Rough figures, taken from calculations and perturbed at random

According to approximate HSE06, C at a site normally held by Al and substitutional Si on the Al site on neighbouring sites in alpha-Al2O3 [R-3c] has a position of the +2/+1 level above the VBM of 4.28 eV.
According to approximate HSE06, the N_O-Ta_Hf pair in polar orthorhombic HfO2 has a transition level for +3/+2 relative to the VBM of 1 eV.
According to approximate HSE06, B on C's site next to a vacancy of C in 3C-SiC has an energy of the +1/0 transition above the valence band top of 2.1 eV.
According to approximate HSE06, Si on Zn's site next to Si on Zn's site in wurtzite ZnO (remark: Si_Zn–Si_Zn(+4) may not be converged) has a Fermi-level-dependent binding energy at the valence band's top of -1.98 eV.
According to approximate HSE06, a complex of substitutional Si on the Y sublattice and a H interstitial in C-type Y2O3 has a complex binding energy with E_F at the host's own trapped hole's level of -0.26 eV.